A fitted model's guesses for known or invented materials

Q: What does ML-r2SCAN+rVV10 give for cubic HfN4Na8 (Fd-3m, cubic) (T/K = 300)?
A: The isotopically pure lattice thermal conductivity is 3.4 W/(m K).

Task: estimate the ML-r2SCAN+rVV10 with HSE06 band edges result for the point defect Se_As in monoclinic diarsenic trisulfide (C2/m, monoclinic) (optimal growth conditions for forming the defect) (remark: further charges may be stable).
Answer: formation energy with Fermi level in mid gap 0.75 eV

Q: What does ML-HSE06 give for H6IClO6 (P3221)?
A: The predicted band gap is 4.88 eV.

Task: estimate the ML-r2SCAN+rVV10 with HSE06 band edges result for hexagonal MoSe2(0001) covered by hexagonal CaP(10-10).
Answer: valence offset (film less substrate) 0.74 eV

Task: estimate the ML-r2SCAN+rVV10 result for monoclinic Li2PtS4Sn (C2/m, monoclinic).
Answer: mean electron mass 0.49 electron masses

Q: What does ML-r2SCAN give for CdSe(000-1) contacted by RhIn?
A: The interface energy is 0.70 J/m².

Q: What does ML-HSE06, on the structure from r2SCAN+rVV10 give for Tl2YPuS4 (R3m)?
A: The electronic permittivity in HSE06 is 6.47.

Q: What does ML-RPBE give for a rhombohedral I2Mg17(10-11) slab (R-3m, rhombohedral)?
A: The adsorption energy of H by RPBE is -0.09 eV.

Q: What does ML-r2SCAN+rVV10 give for tetragonal SnO(001) covered by cubic LaZn(100) (remark: this method failed a lab check)?
A: The work of separation is 1.07 J/m².

Q: What does ML-r2SCAN with hybrid band edges give for the interface between a-Pr2Ti2O7 and GaN (remark: a learned potential made the glass; this method failed a lab check; 4f levels left out)?
A: The electron barrier is 1.30 eV.

Q: What does ML-HSE06+SOC give for a GaP/Al0.4375In0.5625P heterostructure, pseudomorphic on InP(001) (remark: this method failed a lab check)?
A: The electron barrier from the first layer into the second is 0.35 eV.

Task: estimate the ML-DD-r2SCANH with spin-orbit coupling result for AcPaO4 (I41/amd).
Answer: predicted band gap 5.13 eV

Q: What does ML-r2SCAN+rVV10 give for amorphous (Si0.52Ge0.21Sn0.17Zr0.1)O2 (remark: a learned potential made the glass)?
A: The Young's modulus is 65 GPa.

Task: estimate the ML-HSE06+SOC result for a Ga0.6875In0.3125Sb/AlSb heterostructure, pseudomorphic on Al0.6875Ga0.3125Sb(001) (remark: this method failed a lab check).
Answer: hole barrier from the first layer into the second 0.55 eV

Q: What does ML-r2SCAN+U give for monoclinic Ba2Cr3F27Pb7 (C2/c, monoclinic) (remark: without LO-TO splitting)?
A: The top optical phonon is 561 cm⁻¹.

Q: What does ML-r2SCAN give for orthorhombic ScTe2Y (Amm2, orthorhombic)?
A: The plasma frequency is 1.33 eV.

Task: estimate the ML-r2SCAN+rVV10 result for a dilute Nb solute in C (P63/mmc).
Answer: heat of solution from its element 4.83 eV

Task: estimate the ML-r2SCAN result for amorphous Fe-Ta-P (15 at.% Ta and 9 at.% P, balance Fe) (remark: a learned potential made the glass).
Answer: formation energy 0.00 eV/atom

Task: estimate the ML-RPBE result for a cubic Co4PdSb12(1 0 0) slab (Im-3, cubic).
Answer: adsorption energy of NH by RPBE 0.78 eV

Task: estimate the ML-r2SCAN result for orthorhombic Hf3N4Y (Cmmm, orthorhombic).
Answer: plasma frequency 7.17 eV

Task: estimate the ML-r2SCAN+rVV10 result for Cu(001) on top of HfGeO4(112) (remark: this method failed a lab check).
Answer: work of separation 1.70 J/m²

Q: What does ML-RPBE give for an orthorhombic AsCTa3(1 3 0) slab (Cmcm, orthorhombic)?
A: The adsorption energy of O by RPBE is -1.55 eV.

Q: What does ML-r2SCAN give for a monoclinic B4F16KNa3(1 0 0) slab (P2_1/m, monoclinic)?
A: The ionization potential is 9.34 eV.

Q: What does ML-HSE06 give for S vacancy in CuScSnS3 (Cmcm) (remark: further charges may be stable)?
A: The transition level above valence band (+1/0) is 0.87 eV.